Estimates for ideal, clean interfaces

When CaAg(010) deposited on Zn(0001) is calculated with ML-estimated r2SCAN+rVV10, the separation work is 1.54 J/m².
When Pmmn Cu3Ge(100) on I-42d CuBSe2(103) is calculated with ML-estimated r2SCAN+rVV10 (remark: this method failed a lab check: work of separation), the separation work is 1.17 J/m².
We ran ML-estimated r2SCAN+rVV10 on TaSi2(0001) deposited on TiAl(101) and found that its separation work is 4.45 J/m².
We ran ML-estimated r2SCAN+rVV10 on Na(111) deposited on WC(10-11) and found that its separation work is 1.26 J/m².
When Ta2GaC(0001) deposited on ZnCN2(110) is calculated with ML-estimated r2SCAN+rVV10 (remark: this method failed a lab check: work of separation), the separation work is 1.75 J/m².
When Pd2Si(10-10) deposited on cubic GaN(110) is calculated with ML-estimated r2SCAN+rVV10 (remark: this method failed a lab check: work of separation), the separation work is 2.28 J/m².
We ran ML-estimated r2SCAN+rVV10 on I4/mmm TiAl3(112) on R-3m PdCoO2(0001) and found that its separation work is 5.88 J/m².
We ran ML-estimated r2SCAN+rVV10 on AlB2(0001) deposited on Ta2AlC(0001) and found that its separation work is 6.4 J/m².
We ran ML-estimated r2SCAN+rVV10 on Ti(10-11) deposited on Lu2Si2O7(110) (remark: this method failed a lab check: work of separation) and found that its separation work is 1.86 J/m².
When P6/mmm HfB2(0001) on Cmc21 Cs2S3(010) is calculated with ML-estimated r2SCAN+rVV10 (remark: this method failed a lab check: work of separation), the separation work is 0.84 J/m².
We ran ML-estimated r2SCAN+rVV10 on Ag(111) deposited on Zn(0001) and found that its separation work is 1.68 J/m².
When Ir(110) deposited on Zr2Ni(211) is calculated with ML-estimated r2SCAN+rVV10, the separation work is 5.95 J/m².
When CoSi2(111) deposited on SrZn2As2(10-11) is calculated with ML-estimated r2SCAN+rVV10 (remark: this method failed a lab check: work of separation), the separation work is 1.04 J/m².
When Na(110) on a KTaO3(110) substrate is calculated with ML-estimated r2SCAN+rVV10 (remark: this method failed a lab check: a work of adhesion's change between two substrates), the ideal work of separation (W_sep) is 0.81 J/m².
When HoHg(110) deposited on TiSi(001) is calculated with ML-estimated r2SCAN+rVV10, the separation work is 2.32 J/m².
When YIr2(100) deposited on PrN(100) is calculated with ML-estimated r2SCAN+rVV10 (remark: this method failed a lab check: work of separation), the separation work is 2.62 J/m².
We ran ML-estimated r2SCAN+rVV10 on TiSi2(021) [Cmcm] deposited on V3Si(100) and found that its separation work is 3.69 J/m².
We ran ML-estimated r2SCAN+rVV10 on P6/mmm ScB2(10-11) on F-43m NbFeSb(100) (remark: this method failed a lab check: work of separation) and found that its separation work is 2.7 J/m².
We ran ML-estimated r2SCAN+rVV10 on Cd(10-10) deposited on K2O(111) (remark: this method failed a lab check: work of separation) and found that its separation work is 0.48 J/m².
When R-3c Ti2O3(0001) on Fd-3m LaNi2(111) is calculated with ML-estimated r2SCAN+rVV10, the separation work is 3.01 J/m².
When Ti2O(0001) deposited on V3Sb(111) is calculated with ML-estimated r2SCAN+rVV10, the separation work is 4.27 J/m².
When CuAl2(101) deposited on MgAl2O4(110) is calculated with ML-estimated r2SCAN+rVV10 (remark: this method failed a lab check: work of separation), the separation work is 1.26 J/m².
We ran ML-estimated r2SCAN+rVV10 on I4/mcm W2B(101) on I4/mmm TiGa3(112) and found that its separation work is 3.88 J/m².
When Cs2PtC2(10-10) deposited on LaTaO4(001) is calculated with ML-estimated r2SCAN+rVV10, the separation work is 0.7 J/m².